BiCoS [No. 198], T = 300 K by ML-DFT (r2SCAN) => tunnelling contribution as a percentage of thermal conductivity 1
TiMgAm2O6 [No. 14], T = 300 K by ML-DFT (r2SCAN) => tunnelling contribution as a percentage of thermal conductivity 8
ScFe2P3O12 [No. 176], T = 300 K by ML-r²SCAN+U => tunnelling contribution as a percentage of thermal conductivity 14
MnGaSi [I4mm], at 300 K by ML-DFT (r2SCAN) => tunnelling contribution as a percentage of thermal conductivity 0
CaGe2O5 [No. 59], T = 300 K by ML-DFT (r2SCAN) => tunnelling contribution as a percentage of thermal conductivity 6
Bi4Y4Te3S9 [No. 161], T = 300 K by ML-DFT (r2SCAN) => tunnelling contribution as a percentage of thermal conductivity 12
VZn3P2WO11 [No. 63], T = 300 K by ML-r²SCAN+U => tunnelling contribution as a percentage of thermal conductivity 13
AcScIn2O6 [R3], at 300 K by ML-DFT (r2SCAN) => tunnelling contribution as a percentage of thermal conductivity 6
ScCdRbCl6 [No. 163], T = 300 K by ML-r²SCAN+rVV10 => tunnelling contribution as a percentage of thermal conductivity 30
YAl3B12C5 [P-1], at 300 K by ML-DFT (r2SCAN) => tunnelling contribution as a percentage of thermal conductivity 3
Fe3Pa4Li3P2O21 [No. 4], T = 300 K by ML-r²SCAN+U => tunnelling contribution as a percentage of thermal conductivity 22
ZnBiF5 [P21/c], at 300 K by ML-DFT (r2SCAN) => tunnelling contribution as a percentage of thermal conductivity 36